Estimates for ideal, clean interfaces

cubic KZnF3(100)/cubic InP(110) by estimated r²SCAN+rVV10 => interface separation energy 0.71 J m-2
cubic BaMoO3(110)/hexagonal WS2(0001) by estimated r²SCAN+rVV10 (remark: this method failed a lab check: work of separation) => interface separation energy 0.45 J m-2
monoclinic MoO2(010)/monoclinic Nb2O5(100) by estimated r²SCAN+rVV10 (remark: this method failed a lab check: work of separation) => interface separation energy 1.17 J m-2
monoclinic Ir4Si5(001)/cubic GaSb(110) by estimated r²SCAN+rVV10 (remark: this method failed a lab check: work of separation) => interface separation energy 1.57 J m-2
hexagonal LaZn5(0001)/monoclinic Pt3Si(11-1) by estimated r²SCAN+rVV10 => interface separation energy 3.75 J m-2
fcc Ag(111)/rhombohedral NaHoS2(10-11) by estimated r²SCAN+rVV10 (remark: this method failed a lab check: work of separation) => interface separation energy 0.8 J m-2
hexagonal Zr(0001)/zircon-type TaBO4(100) by estimated r²SCAN+rVV10 (remark: this method failed a lab check: work of separation) => interface separation energy 2.99 J m-2
cubic Fe(110)/cubic PbSe(100) by estimated r²SCAN+rVV10 (remark: this method failed a lab check: work of separation) => interface separation energy 1.81 J m-2
orthorhombic Ru4Si3(001)/cementite-type Cr3C(011) by estimated r²SCAN+rVV10 => interface separation energy 4.95 J m-2
rhombohedral Al4C3(0001)/trigonal Se(10-10) by estimated r²SCAN+rVV10 => interface separation energy 0.46 J m-2
fcc Au(110)/orthorhombic Fe3Al2Si4(010) by estimated r²SCAN+rVV10 => interface separation energy 3.01 J m-2
Pm-3m ScPd3(111) on P-3m1 Co2AlSi2(01-11) by estimated r²SCAN+rVV10 => interface separation energy 3.15 J m-2
fcc Pt(111)/monoclinic In2Ge2O7(010) by estimated r²SCAN+rVV10 (remark: this method failed a lab check: work of separation) => interface separation energy 1.54 J m-2
hexagonal YB2(10-10)/hexagonal InGaO3(10-10) by estimated r²SCAN+rVV10 (remark: this method failed a lab check: work of separation) => interface separation energy 2.79 J m-2
cubic CoSi2(111)/cubic PrB6(111) by estimated r²SCAN+rVV10 => interface separation energy 1.98 J m-2
CuPd(110) on LiTaO3(10−10) by estimated r²SCAN+rVV10 (remark: this method failed a lab check: a work of adhesion's change between two substrates) => work of interfacial separation per unit area 1.03 J m-2